Predictions of a model fitted to DFT for materials that may not exist

When the MgZnO (Mg content 37.5%)/CdZnO (Cd content 6.25%) heterojunction, strained to ZnO (0001) is calculated with ML-HSE06 + SOC (remark: this method failed a lab check), the hole barrier from the first layer into the second is -0.4 eV.

When V_Cu migration in monoclinic CrCuO4 in No. 13 (ion charge: 2, path: the easiest) is calculated with ML-r²SCAN on a learned potential's paths, the migration barrier is 1.2 eV.

When triclinic TiZr2Te3Se12 in No. 1 is calculated with ML-r²SCAN and r²SCAN+rVV10, the static permittivity is 34.

We ran ML-r²SCAN+rVV10 on Cs2FrGe2Cl7 in C2/m and found that its mean electron mass is 0.4 m_e.